monoclinic Li4CrF6 [P21/c, #14] by ML-HSE → predicted bandgap 4.12 eV
RbCuHfSe2S [P-1] by ML-HSE → predicted bandgap 1.39 eV
rhombohedral K2SiTe3O12 [R-3m, #166] by ML-DD-RSH-CAM with spin-orbit coupling → predicted bandgap 4.90 eV
NiBe2F6 [C2] by ML-HSE → predicted bandgap 6.24 eV
triclinic Na6Mg2Zr3GeTe12 [P1, #1] by ML-DD-RSH-CAM with spin-orbit coupling → predicted bandgap 1.21 eV
monoclinic Ac4RuSi5O18 [C2/m, #12] by ML-PBE0 → predicted bandgap 3.57 eV
tetragonal Ca4Pd [I41/amd, #141] by ML-HSE → predicted bandgap 0.00 eV
BaCa2CdF8 [Pmmm] by ML-HSE → predicted bandgap 7.07 eV
tetragonal Sr5Dy8Zn4O21 [I4/m, #87] by ML-HSE (remark: 4f levels left out) → predicted bandgap 4.92 eV
trigonal Ni2Sc3S6 [P31m, #157] by ML-HSE06 with spin-orbit coupling → predicted bandgap 0.59 eV
tetragonal Sr2SeF2 [I4/mmm, #139] by an ML model of an optimally tuned hybrid with spin-orbit coupling → predicted bandgap 4.84 eV
monoclinic YBO3 [C2/c, #15] by ML-HSEsol → predicted bandgap 7.28 eV
tetragonal ZnIn2SnP4 [P-42m, #111] by ML-HSE → predicted bandgap 1.27 eV
orthorhombic Ag5H24C26N7O13 [Pnma, #62] by ML-HSE → predicted bandgap 3.03 eV
Li2InAlSb2 [I-42d] by ML-HSE → predicted bandgap 0.71 eV
trigonal Ca4Mg3CdN4At4 [P-3m1, #164] by ML-HSE → predicted bandgap 2.25 eV